Learned estimates of DFT results for real and hypothetical materials (not calculations):

ML-hybrid DFT (HSE06) run on CaZn3(CO3)4 in Cc finished: predicted electronic band gap = 6.01 eV
ML-hybrid DFT (HSE06) run on BaF12P2 in P1, #1 finished: predicted electronic band gap = 9.89 eV
ML-hybrid DFT (HSE06) run on CaCdCl2Hg2Sb2 in P4/nmm, #129 finished: predicted electronic band gap = 0.33 eV
ML-hybrid DFT (HSE06) run on LiSbSe2 in C2/m, #12 finished: predicted electronic band gap = 0.69 eV
ML-hybrid DFT (HSE06) run on Mg2O8SrV2 in P-1, #2 finished: predicted electronic band gap = 5.14 eV
ML-hybrid DFT (HSE06) run on SrGaF5 in Immm finished: predicted electronic band gap = 8.15 eV
ML-hybrid DFT (HSE06) run on cesium thulium sulfide (Cs3TmS3) in P4_12_12, #92 (remark: 4f levels left out) finished: predicted electronic band gap = 3.60 eV
ML-hybrid DFT (HSE06) run on tungsten ruthenium selenide (WRuSe4) in P2_1/c, #14 finished: predicted electronic band gap = 1.13 eV